ML-r²SCAN+rVV10 gives the scheelite-type CaZnF4(001)/tetragonal PdS(001) interface, coincidence cell 3 (remark: this method failed a lab check) a work of separation of 0.56 J/m².
ML-r²SCAN+rVV10 predicts that the L21 Co2MnSn(111)/body-centered tetragonal In(001) interface (remark: this method failed a lab check) has a work of separation of 3.08 J/m².
ML-r²SCAN+rVV10 gives the face-centered cubic Ag(111)/zinc-blende ZnTe(110) interface (remark: this method failed a lab check) a work of separation of 0.81 J/m².
ML-r²SCAN+rVV10 predicts that the tetragonal CuInSe2(110)/cubic ZrOS(110) interface (remark: this method failed a lab check) has a work of separation of 0.98 J/m².